Machine-learning estimates, not calculations

V-terminated V2AlC(0001)/Hf(0001) interface
functional: ML-r²SCAN+rVV10
remark: this method has passed no lab check, and failed one on pairs that react
work of separation: 4.5 J/m²

film of ZrGe(110) on YScO3(100)
functional: ML-r²SCAN+rVV10
remark: this method failed a lab check: work of separation
work of separation: 1.9 J/m²